Please note that all values here are machine-learned estimates of the indicated method's results, not actual calculations or measurements. Some random noise has been added.

Within the surrogate DFT-r2SCAN approximation, the relaxed film-substrate work of separation for the Au (111)/Ti-ended 211 MAX-type Ti2SC (0001) interface with F at a dose of 6.5e14 cm^-2 (remark: not checked against measurements) takes the value 1.0 J/m2.
Density functional theory with surrogate DFT-HSE06 puts the binding energy (positive if they attract) (between neutral defects) for a defect pair of a calcium-on-aluminum substitution and an antimony-on-nitrogen substitution in AlN (aluminum nitride) at 0.8 eV.
Result for an interface holding a sheet density of 1.2e15 Ti atoms per cm² between Au (111) and lithium niobate-type LiNbO3 (11-20) (remark: this method failed a lab check: a work of adhesion's change between two substrates), surrogate r²SCAN+rVV10 level, relaxed work of adhesion: about 2.9 J/m2.
At the surrogate DFT-HSE06 level, the binding energy (neutral pair from neutral constituents, positive if bound) for the lanthanum-chlorine pair (LaSc–ClO) in cubic scandium oxide (Ia-3) is 1.0 eV.
With the surrogate DFT-HSE06 functional, the stepwise interstitial binding energy for a vacant site bordered by three Se in substitutional positions in Si-I after capturing a single Hf interstitial (remark: all defects neutral) works out to about 2.23 eV.
Turning to substitutional Al on the Si site at the Si (001) face beneath a layer of TaGe2 (CrSi2 type) (remark: an idealized interface), the surrogate DFT-r2SCAN interfacial segregation energy amounts to -1.2 eV.
Method: surrogate DFT-HSE06; property: binding energy for neutral pair from neutral constituents (energy released on pairing); structure: the Sn(Sc)-Na(i) associate in C-type scandium sesquioxide; value: about -0.09 eV.
Entry for B on Si's site next to interstitial W in diamond cubic Si (Fd-3m): surrogate DFT-HSE06 E$_{bind}$ for neutral defects (positive if bound) = about 1.42 eV.
